formula & symmetry & system & functional & remark & ionization potential [eV] \\
\hline
monoclinic Rb$_{2}$Rh$_{2}$Se$_{6}$U & C2/m, monoclinic & (10$\bar{1}$) surface & ML-DFT (r2SCAN) & - & 4.0 \\
Bi$_{7}$YSi$_{8}$O$_{28}$(021) & C2 & - & ML-DFT (r2SCAN) & - & 6.2 \\
Zn$_{3}$Ba$_{2}$Se$_{5}$(105) & I$\bar{4}$m2 & - & ML-DFT (r2SCAN) & - & 5.0 \\
ordered Hf$_{0.75}$Zr$_{2}$Ti$_{0.25}$N$_{4}$(010) & P$\bar{1}$ & - & ML-r²SCAN+rVV10 & - & 5.0 \\
InSbO$_{3}$(10$\bar{1}$1) & P$\bar{3}$1m & - & ML-r²SCAN+rVV10 & - & 5.9 \\
ZnTbCuTe$_{3}$(010) & Cmcm & - & ML-r²SCAN+rVV10 & 4f levels left out & 5.0 \\
VSmO$_{4}$(010) & C2/c & - & ML-DFT (r2SCAN) & 4f levels left out & 7.5 \\
Gd$_{2}$B$_{4}$O$_{9}$(10$\bar{1}$) & P$\bar{1}$ & - & ML-DFT (r2SCAN) & - & 6.8 \\
Si$_{16}$S$_{31}$(11$\bar{1}$) & P1 & - & ML-r²SCAN+rVV10 & - & 6.1 \\
Cr$_{2}$S$_{3}$(0001) & P$\bar{3}$1m & - & ML-r²SCAN+rVV10 & - & 5.6 \\
SnKSb(01$\bar{1}$2) & R$\bar{3}$m & - & ML-r²SCAN+rVV10 & - & 3.3 \\
FeSeF$_{7}$(010) & Cmc2$_{1}$ & - & ML-r²SCAN+U & - & 9.4 \\
ZnCaS2 & R-3m & (10-14) surface & ML-r²SCAN+rVV10 & - & 5.3 \\
Ag$_{4}$In$_{3}$SbTe$_{8}$O$_{32}$(20$\bar{1}$) & C2/m & - & ML-DFT (r2SCAN) & - & 5.9 \\
ordered Mg$_{0.5}$Hg$_{0.5}$Te$_{0.5}$S$_{0.5}$(11$\bar{2}$0) & R3m & - & ML-DFT (r2SCAN) & - & 5.3 \\
Tl2TiTeS2 & Pnma & (001) surface & ML-r²SCAN+rVV10 & - & 4.9 \\
Li$_{2}$PO$_{3}$F(0001) & R$\bar{3}$ & - & ML-DFT (r2SCAN) & - & 7.3 \\
YOF(110) & P2$_{1}$3 & - & ML-r²SCAN+rVV10 & - & 5.8 \\
HfO2 & Pbca & (121) surface & ML-DFT (r2SCAN) & - & 7.1 \\
HfTi$_{2}$O$_{6}$(21$\bar{1}$) & P2/c & - & ML-DFT (r2SCAN) & - & 7.4 \\
NiSr$_{3}$Sb$_{2}$O$_{9}$(10$\bar{1}$0) & P6$_{3}$/mmc & - & ML-DFT (r2SCAN) & - & 4.8 \\
VNdO$_{3}$(001) & P2$_{1}$/m & - & ML-r²SCAN+U & 4f levels left out & 4.0 \\
MoPdBaO$_{6}$(2$\bar{1}$$\bar{1}$2) & P312 & - & ML-DFT (r2SCAN) & - & 6.0 \\
Al(IO3)3 & P63 & (10-11) surface & ML-DFT (r2SCAN) & - & 7.2 \\